# Approximate values from a learned model for known or invented materials

cubic intermetallic SrZr7V8Tc16 [P4332, #212]; ML-r2SCAN meta-GGA; modulus of rigidity: 69 GPa